Surrogate-model predictions

Compound & Functional & Remark & Work of separation [J/m²] \\
\hline
ScPd$_3$ (100)/CaZrO$_3$ (100) junction & ML-estimated r2SCAN+rVV10 & this method failed a lab check: work of separation & 1.77 \\
P42/mnm RuO2(101) on Fm-3m LaSe(100) & ML-estimated r2SCAN+rVV10 & - & 2.77 \\
I4/mmm Ca4Bi2O(001) on Fm-3m CaS(100) & ML-estimated r2SCAN+rVV10 & - & 0.48 \\
TiAlN$_2$ (110) [rock salt (100)]/SrCN$_2$ (01-12) junction & ML-estimated r2SCAN+rVV10 & this method failed a lab check: work of separation & 1.03 \\
Ag$_2$F (01-11)/Sc$_2$S$_3$ (001) junction & ML-estimated r2SCAN+rVV10 & this method failed a lab check: work of separation & 1.22 \\
Sc$_5$Si$_3$ (0001)/CdBr$_2$ (0001) [4H polytype] junction & ML-estimated r2SCAN+rVV10 & this method failed a lab check: work of separation & 1.2 \\
NiAl (110)/Ti$_2$GaN (10-11) junction & ML-estimated r2SCAN+rVV10 & - & 2.52 \\
Ge (100)/K$_2$Se (111) junction & ML-estimated r2SCAN+rVV10 & - & 0.58 \\
Au (111)/Ag$_2$BaGeS$_4$ (100) junction & ML-estimated r2SCAN+rVV10 & this method failed a lab check: work of separation & 0.9 \\
Pd$_3$S (111)/NbAs (101) junction & ML-estimated r2SCAN+rVV10 & - & 3.04 \\
SrHg (110)/RbHoS$_2$ (0001) junction & ML-estimated r2SCAN+rVV10 & this method failed a lab check: work of separation & 0.29 \\
Cr$_3$C$_2$ (001)/Au (100) junction & ML-estimated r2SCAN+rVV10 & - & 3.34 \\
Li$_2$CeP$_2$ (0001)/TlErS$_2$ (0001) junction & ML-estimated r2SCAN+rVV10 & - & 0.43 \\
Fd-3m LuIr2(100) on P-4m2 Si3Ge(112) [diamond structure (110)] & ML-estimated r2SCAN+rVV10 & this method failed a lab check: work of separation & 3.59 \\
Al (111)/Nd$_2$O$_3$ (0001) junction & ML-estimated r2SCAN+rVV10 & this method failed a lab check: work of separation & 1.01 \\
CaF$_2$ (110) with an Au (001) overlayer & ML-estimated r2SCAN+rVV10 & this method failed a lab check: a work of adhesion's change between two substrates & 0.53 \\
C2/m NbSb2(10-1) on P63/mmc Nb4AlC3(0001) & ML-estimated r2SCAN+rVV10 & - & 2.57 \\
cubic La (111)/SnO$_2$ (110) junction & ML-estimated r2SCAN+rVV10 & this method failed a lab check: work of separation & 3.26 \\
HgIn (01-12)/RbTbS$_2$ (10-14) junction & ML-estimated r2SCAN+rVV10 & this method failed a lab check: work of separation & 0.61 \\
TiRe (100)/CuAlSe$_2$ (110) junction & ML-estimated r2SCAN+rVV10 & this method failed a lab check: work of separation & 2.51 \\
ZrB$_{12}$ (111)/MoSe$_2$ (0001) junction & ML-estimated r2SCAN+rVV10 & this method failed a lab check: work of separation & 0.41 \\
RuTe$_2$ (100)/NaBr (100) junction & ML-estimated r2SCAN+rVV10 & - & 0.23 \\
Cmcm CrB(021) on P63/mmc V2AlC(0001) & ML-estimated r2SCAN+rVV10 & - & 6.88 \\
Be (0001)/Mo (100) junction & ML-estimated r2SCAN+rVV10 & - & 4.25 \\